Approximate values from a learned model for known or invented materials (not calculations).

ML-r2SCAN run on Ga₂LaRh₂ (space group I4/mmm, tetragonal), (103) surface finished: WF = 3.85 eV